These calculated values have been blurred a little, so none is exact.

As for cobalt diffusing interstitially in gallium mononitride (charge state +1, unpaired electrons: 2), the upper bound for the barrier height of long-range 3-D migration with approximate r2SCAN comes out at about 1.58 eV.
With the approximate r2SCAN functional, the upper bound for the barrier height of long-range 3-D migration for vacancy-assisted diffusion of substitutional aluminum on hafnium sites in hafnium(IV) oxide (P21/c, monoclinic, monoclinic, charge state -5) (remark: The guest and the vacancy have formal charges of one sign, so they may repel, and be kept together only by the definition) works out to about 3.43 eV.
The approximate r2SCAN data give the upper bound for the barrier height of long-range 3-D migration for C migration by the interstitial mechanism in HfSiO4 (I41/amd, zircon-type, charge +4) as 3.06 eV.
Question: For lithium diffusing interstitially in aluminum(III) oxide (C2/m, monoclinic, θ-phase, charge state +1), what is the upper limit of the migration energy within the (2 0 -1) plane in approximate r2SCAN? Answer: about 1.5 eV.
As for chromium diffusing interstitially in titanium(IV) oxide (P42/mnm, tetragonal, rutile, charge state +3, unpaired electrons: 3) (remark: By the program's test, r2SCAN's top is a crossing of two electronic states, and not a smooth saddle), the upper bound for the barrier height of long-range 3-D migration with approximate r2SCAN comes out at about 1.61 eV.
Entry for vacancy-assisted diffusion of substitutional yttrium on aluminum sites in aluminum(III) oxide (C2/m, monoclinic, θ-phase, charge state -3): approximate r2SCAN upper limit of the migration energy within the (1 0 0) plane = about 3.20 eV.
For reference, the approximate r2SCAN upper bound for the barrier height of long-range 3-D migration for antimony diffusing interstitially in titanium(IV) oxide (P42/mnm, tetragonal, rutile, charge state +5) (remark: r2SCAN's barrier changed by -0.58 eV from the smaller supercell to the larger, so it may not be converged in the cell's size) is 2.26 eV.
The approximate r2SCAN data give the upper bound for the barrier height of long-range 3-D migration for zinc diffusing interstitially in beryllium monoxide (P63mc, hexagonal, wurtzite, charge state 0) as 2.07 eV.
At the approximate r2SCAN level, the upper bound for the barrier height of long-range 3-D migration for Ta migration by the interstitial mechanism in GaN (P63mc, wurtzite, charge +3) (remark: In r2SCAN a form with the displaced host atom further from the guest, or the host further rearranged, lies up to 0.2 eV below the lowest compact form) is about 2.1 eV.
Method: approximate r2SCAN; property: upper bound for the barrier height of long-range 3-D migration; structure: chlorine diffusing interstitially in ordered In0.5Ga0.5As (P-4m2, tetragonal, ordered zinc-blende, charge state -1) (remark: The lowest form's or the saddle's largest moves, in the smaller cell and then in HSE06, add up to over 0.8 Å, so HSE06's value is less sure); value: about 0.59 eV.
The upper bound for the barrier height of long-range 3-D migration obtained with approximate r2SCAN for As migration by the vacancy mechanism in Si2N2O (Cmc21, orthorhombic, on N's site, paired with a vacancy of N, charge +1) (remark: The program warned of excitonic_instability at the lowest form or on the highest hop, so an electronic state may not be the lowest; At the highest saddle the closed shell isn't the lowest electronic state) is about 6.6 eV.
Our approximate r2SCAN estimate of the upper bound for the barrier height of long-range 3-D migration for beryllium diffusing interstitially in trisilicon tetranitride (P63/m, hexagonal, β-phase, charge state +2) is 1.1 eV.
For vacancy-assisted diffusion of substitutional zinc on gallium sites in gallium mononitride (charge state -4) (remark: The guest and the vacancy have formal charges of one sign, so they may repel, and be kept together only by the definition), approximate r2SCAN gives the upper bound for the barrier height of long-range 3-D migration as 2.7 eV.
Property: upper bound for the barrier height of long-range 3-D migration; system: calcium diffusing interstitially in lanthanum aluminium oxide (R-3c, rhombohedral, rhombohedral, charge state +2); approximate r2SCAN value: 1.1 eV.
Going by approximate r2SCAN, the upper bound for the barrier height of long-range 3-D migration for gold diffusing interstitially in germanium(IV) oxide (P42/mnm, tetragonal, rutile, charge state +1) should be 1.0 eV.
